Approximate values from a learned model for materials that may not exist:

Crystal & Space group & Case & Method & Result \\
\hline
Ni3Fe6TeO15 & C2/m, No. 12 & at a temperature of 300 K & ML-r2SCAN & lattice thermal conductivity κ_pure of isotopically pure material 11 W/(m·K) \\
KAu31S16 & R-3m, No. 166 & at a temperature of 300 K & ML-r2SCAN & lattice thermal conductivity κ_pure of isotopically pure material 0.6 W/(m·K) \\
Rb2Al2O(BO3)2 & C2/m & at 300 K & ML-r2SCAN & lattice thermal conductivity κ_pure of isotopically pure material 1.5 W/(m·K) \\
Ba6Sr2La2ZrO13 & P-1, No. 2 & temperature: 300 & ML-r²SCAN+rVV10 & isotopically pure average lattice thermal conductivity at room temperature (r2SCAN, BTE) 1.8 W/(m·K) \\
GaSi3C3N & Pm, No. 6 & at a temperature of 300 K & ML-r²SCAN+rVV10 & lattice thermal conductivity κ_pure of isotopically pure material 200 W/(m·K) \\
La3InO6 & R-3, No. 148 & temperature: 300 & ML-r2SCAN & isotopically pure average lattice thermal conductivity at room temperature (r2SCAN, BTE) 7 W/(m·K) \\
RhAsS & P213, No. 198 & at a temperature of 300 K & ML-r2SCAN & lattice thermal conductivity κ_pure of isotopically pure material 33 W/(m·K) \\
Si13Ge4 & Pbam, No. 55 & at a temperature of 300 K & ML-r2SCAN & lattice thermal conductivity κ_pure of isotopically pure material 35 W/(m·K) \\
Cu2Ge2Sb2Se6S3 & C2/m, No. 12 & at a temperature of 300 K & ML-r²SCAN+rVV10 & lattice thermal conductivity κ_pure of isotopically pure material 1.8 W/(m·K) \\
Ba2Zn4Ga2S4O19 & C2, No. 5 & at a temperature of 300 K & ML-r2SCAN & lattice thermal conductivity κ_pure of isotopically pure material 1.1 W/(m·K) \\
Ba2GaSbO6 & Fm-3m, No. 225 & at a temperature of 300 K & ML-r²SCAN+U & lattice thermal conductivity κ_pure of isotopically pure material 7 W/(m·K) \\
K4GeSe4 & Pbcn, No. 60 & at a temperature of 300 K & ML-r²SCAN+rVV10 & lattice thermal conductivity κ_pure of isotopically pure material 0.5 W/(m·K) \\
Nb4Bi2S6O23 & Fdd2, No. 43 & - & ML-r2SCAN & isotopically pure average lattice thermal conductivity at room temperature (r2SCAN, BTE) 1.0 W/(m·K) \\
Li2Be4Si7C11 & P-1, No. 2 & - & ML-r2SCAN & isotopically pure average lattice thermal conductivity at room temperature (r2SCAN, BTE) 29 W/(m·K) \\
CsYSiS4 & P21, No. 4 & at a temperature of 300 K & ML-r²SCAN+rVV10 & lattice thermal conductivity κ_pure of isotopically pure material 1.1 W/(m·K) \\
SrAl2As2 & P2/m, No. 10 & - & ML-r2SCAN & isotopically pure average lattice thermal conductivity at room temperature (r2SCAN, BTE) 7 W/(m·K) \\
PbPtO3 & P41, No. 76 & at a temperature of 300 K & ML-r2SCAN & lattice thermal conductivity κ_pure of isotopically pure material 3 W/(m·K) \\
ScCuO3 & P21/c & at 300 K & ML-r2SCAN & lattice thermal conductivity κ_pure of isotopically pure material 6 W/(m·K) \\
Al5RuO9 & P321, No. 150 & - & ML-r2SCAN & isotopically pure average lattice thermal conductivity at room temperature (r2SCAN, BTE) 15 W/(m·K) \\
K4BeIn12Sb6P4 & R-3, No. 148 & - & ML-r2SCAN & isotopically pure average lattice thermal conductivity at room temperature (r2SCAN, BTE) 1.1 W/(m·K) \\
In2GeS & I-42d, No. 122 & temperature: 300 & ML-r²SCAN+rVV10 & isotopically pure average lattice thermal conductivity at room temperature (r2SCAN, BTE) 8 W/(m·K) \\
Mg2Sb3(BF4)4F9 & P1, No. 1 & at a temperature of 300 K & ML-r2SCAN & lattice thermal conductivity κ_pure of isotopically pure material 0.7 W/(m·K) \\
Sr2Sb2O7 & C2/c, No. 15 & at a temperature of 300 K & ML-r2SCAN & lattice thermal conductivity κ_pure of isotopically pure material 3.1 W/(m·K) \\
Th10Hf5TiO32 & P2, No. 3 & at a temperature of 300 K & ML-r2SCAN & lattice thermal conductivity κ_pure of isotopically pure material 4 W/(m·K) \\